ML estimates for real and hypothetical materials (not calculations)

At the ML-r2SCAN+rVV10 level, ordered InSb₀.₅P₀.₅ (space group I4̄2d) (at T = 300 K) shows a monoisotopic lattice thermal conductivity of 14.4 W/(m·K).
At the ML-r2SCAN+rVV10 level, KAgHfSeS2 (space group P21/m) (at 300 K) shows a monoisotopic lattice thermal conductivity of 1.35 W/(m·K).
According to ML-r2SCAN, manganese molybdate (space group P1̄) (temperature: 300) has an isotope-pure κph at T = 300 K, averaged over directions (BTE, r2SCAN) of 2.22 W/(m·K).
According to ML-r2SCAN+rVV10, (ClO₂)GeF₅ (space group C222₁) (at T = 300 K) has a monoisotopic lattice thermal conductivity of 1.15 W/(m·K).
According to ML-r2SCAN+U, Gd2OS2 (space group P-62c) (at 300 K) has a monoisotopic lattice thermal conductivity of 3.8 W/(m·K).
According to ML-r2SCAN, AcSbO₃(TeO₃) (space group P1̄) has an isotope-pure κph at T = 300 K, averaged over directions (BTE, r2SCAN) of 2.62 W/(m·K).
According to ML-r2SCAN, Sr₂NiHfS₅ (space group Cmc2₁) has an isotope-pure κph at T = 300 K, averaged over directions (BTE, r2SCAN) of 1.77 W/(m·K).
According to ML-r2SCAN+rVV10, ZnIn₂SnP₄ (space group Pc) has an isotope-pure κph at T = 300 K, averaged over directions (BTE, r2SCAN) of 36 W/(m·K).
At the ML-r2SCAN level, MnHfS₃ (space group C2/m) (at T = 300 K) shows a monoisotopic lattice thermal conductivity of 2.48 W/(m·K).
According to ML-r2SCAN, SrY₂Te₄ (space group Pnma) has an isotope-pure κph at T = 300 K, averaged over directions (BTE, r2SCAN) of 1.34 W/(m·K).
According to ML-r2SCAN+rVV10, ordered In₀.₆Ga₀.₄SiSnN₃ (space group P2₁) (temperature: 300) has an isotope-pure κph at T = 300 K, averaged over directions (BTE, r2SCAN) of 9.2 W/(m·K).
According to ML-r2SCAN, CdSb-type zinc monoarsenide (temperature: 300) has an isotope-pure κph at T = 300 K, averaged over directions (BTE, r2SCAN) of 3.4 W/(m·K).
At the ML-r2SCAN level, Al3Fe3Co2S6O6 (space group P21/m) (temperature: 300) shows an isotope-pure κph at T = 300 K, averaged over directions (BTE, r2SCAN) of 9.8 W/(m·K).
According to ML-r2SCAN, NaMg₂IO₆ (space group Pnnm) (at T = 300 K) has a monoisotopic lattice thermal conductivity of 5.4 W/(m·K).
At the ML-r2SCAN level, LaTiSbO6 (space group C2/c) shows an isotope-pure κph at T = 300 K, averaged over directions (BTE, r2SCAN) of 4.4 W/(m·K).
At the ML-r2SCAN+D4 level, Y2Be6Zn4Se6S7 (space group Fd-3m) shows an isotope-pure κph at T = 300 K, averaged over directions (BTE, r2SCAN) of 6.0 W/(m·K).